Estimates for ideal, clean interfaces

crystal & functional & remark & result \\
\hline
chrome carbide (001) [Pnma] on top of yttrium disilicide (10-11) [P6/mmm] & ML-r2SCAN+rVV10 & - & work of separation (WoS) 3.36 J m⁻² \\
trivanadium silicide (110) [Pm-3n] on top of PrMg(111) [Pm-3m] & ML-r2SCAN+rVV10 & - & work of separation (WoS) 3.02 J m⁻² \\
beryllium telluride (100) [F-43m] on top of zinc tin phosphide (100) [I-42d] & ML-r2SCAN+rVV10 & - & work of separation (WoS) 1.28 J m⁻² \\
Cu15Si4(110) [I-43d] on top of ScAlN2(110) [Pmc2_1] [wurtzite (10-10)] & ML-r2SCAN+rVV10 & this method failed a lab check: work of separation & work of separation (WoS) 2.39 J m⁻² \\
neodymium(0001) [P6_3/mmc] on top of Ta3B2(110) [P4/mbm] & ML-r2SCAN+rVV10 & - & work of separation (WoS) 3.54 J m⁻² \\
zirconia(110) [Fm-3m] on top of gadolinium tantalate (001) [P2/c] & ML-r2SCAN+rVV10 & - & work of separation (WoS) 1.59 J m⁻² \\
V3Sn(100) [Pm-3n] on top of barium hexafluoronickelate(IV) (10-10) [R-3m] & ML-r2SCAN+rVV10 & this method failed a lab check: work of separation & work of separation (WoS) 3.2 J m⁻² \\
Fm-3m Ag(100) on I41md TaP(001) & ML-r2SCAN+rVV10 & - & work of separation (WoS) 2.97 J m⁻² \\
NiMnSb(111) [F-43m] on top of LiPd(10-11) [P-6m2] & ML-r2SCAN+rVV10 & - & work of separation (WoS) 2.67 J m⁻² \\
magnesium(10-11) [P6_3/mmc] on top of manganese antimonide (10-10) [P6_3/mmc] & ML-r2SCAN+rVV10 & - & work of separation (WoS) 1.54 J m⁻² \\
film of cobalt aluminide (110) on PdCoO2(01−12) & ML-r2SCAN+rVV10 & this method has passed no lab check, and failed one on pairs that react & interfacial cleavage energy 2.67 J m⁻² \\
Hf3AlN(001) [Cmcm] on top of magnesium iodide (0001) [P-3m1] & ML-r2SCAN+rVV10 & this method failed a lab check: work of separation & work of separation (WoS) 0.46 J m⁻² \\
VIr3(110) [Pm-3m] on top of strontium pyroborate (001) [P2_1/c] & ML-r2SCAN+rVV10 & this method failed a lab check: work of separation & work of separation (WoS) 1.86 J m⁻² \\
rhodium monotelluride (10-10) [P6_3/mmc] on top of strontium yttrium oxide (100) [Pnma] & ML-r2SCAN+rVV10 & this method failed a lab check: work of separation & work of separation (WoS) 0.46 J m⁻² \\
magnesium oxide (100) [Fm-3m] on top of Ge2As2Te5(0001) [P-3m1] & ML-r2SCAN+rVV10 & - & work of separation (WoS) 0.33 J m⁻² \\
copper(111) [Fm-3m] on top of LaMg3(100) [Fm-3m] & ML-r2SCAN+rVV10 & - & work of separation (WoS) 2.27 J m⁻² \\